# Neural-network predictions for possibly hypothetical materials

Calculations on Se vacancy in YAuSe3 (space group P21/m) with ML-r2SCAN+rVV10 with HSE06 band edges (remark: further charges may be stable) yield a (0/-1) defect level above the top of the valence band of 0.7 eV.